Surrogate-model predictions

{"formula": "I4/mmm TiAl3(001) deposited on Pm-3m ScPt3(100)", "xc": "ML-estimated r2SCAN+rVV10", "separation work [J/m2]": 5.93}
{"formula": "Fm-3m ScS(100) on P43212 SiO2(001)", "xc": "ML-estimated r2SCAN+rVV10", "remark": "this method failed a lab check: work of separation", "separation work [J/m2]": 2.29}
{"formula": "Pm-3m ThRh3(100) deposited on Pm-3m BaSnO3(100)", "xc": "ML-estimated r2SCAN+rVV10", "remark": "this method failed a lab check: work of separation", "separation work [J/m2]": 3.16}
{"formula": "Fd-3m LaRu2(111) on Pm-3m YMg(110)", "xc": "ML-estimated r2SCAN+rVV10", "separation work [J/m2]": 2.14}
{"formula": "Pnma HfSi(210) on Fm-3m YB12(100)", "xc": "ML-estimated r2SCAN+rVV10", "separation work [J/m2]": 3.42}
{"formula": "P63/mmc LiNbO2(0001) on Fm-3m MgO(100)", "xc": "ML-estimated r2SCAN+rVV10", "separation work [J/m2]": 0.84}
{"formula": "Im-3m Li(110) deposited on P63mc ZnS(10-10)", "xc": "ML-estimated r2SCAN+rVV10", "remark": "this method failed a lab check: work of separation", "separation work [J/m2]": 1.32}
{"formula": "P63/mmc Hf(10-10) on Fm-3m Ar(111)", "xc": "ML-estimated r2SCAN+rVV10", "remark": "this method failed a lab check: work of separation", "separation work [J/m2]": 0.19}
{"formula": "Im-3m Ra(110) deposited on I-42d CuAlS2(110)", "xc": "ML-estimated r2SCAN+rVV10", "remark": "this method failed a lab check: work of separation", "separation work [J/m2]": 0.97}
{"formula": "P6/mmm BaAg5(0001) deposited on P42/nmc HfO2(100)", "xc": "ML-estimated r2SCAN+rVV10", "remark": "this method failed a lab check: work of separation", "separation work [J/m2]": 1.3}
{"formula": "Fm-3m PbS(100) on R-3c IrF3(10-11)", "xc": "ML-estimated r2SCAN+rVV10", "separation work [J/m2]": 1.68}
{"formula": "Cmcm CaTi2O4(001) on P42/mnm ZnF2(100)", "xc": "ML-estimated r2SCAN+rVV10", "remark": "this method failed a lab check: work of separation", "separation work [J/m2]": 2.32}